Predictions of a model fitted to DFT for real and hypothetical materials (not first-principles results):

- InSbS4 in I-4, tetragonal, sulfur vacancy: ML-HSE06 (remark: further charges may be stable) transition level above valence band (0/-1) 2.24 eV
- Sc2MgHf2 intermetallic in P-3m1, trigonal: ML-r2SCAN formation energy 0.04 eV per atom
- cubic Ho2O3(110)/cubic GaSb(100) heterostructure: ML-r2SCAN+rVV10 with HSE06 band edges (remark: 4f levels left out) valence offset (film less substrate) -3.69 eV
- Au2CdSn intermetallic in Pm, monoclinic, (1 0 -1) surface plane: ML-r2SCAN work function 4.35 eV